* ZnMoTeO6 (P21212), In on Zn's site: ML-r2SCAN+rVV10 with HSE06 band edges (remark: further charges may be stable) donor level (+1/0) above Ev 3.31 eV
* Ba2Mn2V3Hg4O8F10 (P2/c): ML-r2SCAN+U incompressibility 62 GPa
* La2Zn6Sn3 (P-62m): ML-DFT-r2SCAN (remark: without LO-TO splitting) highest Γ-point phonon frequency 210 cm^-1
* Ag₂BeSiO₄ (I4̄2m, no. 121): ML-HSEsol predicted bandgap 2.36 eV